Estimated by a model fitted to DFT

According to ML-HSE06 hybrid DFT, a nearest-neighbor Hfᵢ–Cd_Hf pair in monoclinic HfO₂ has a binding energy (positive if they attract) (Cd_Hf(-2) + Hf_i(0) → Cd_Hf–Hf_i(-2)) of 0.89 eV. At the estimated HSE06 hybrid DFT level, Co on C's site next to S on C's site in 4H-SiC (P63mc) shows a binding energy (positive if they attract) (Co_C(-1) + S_C(+2) → Co_C–S_C(+1)) of 1.05 eV.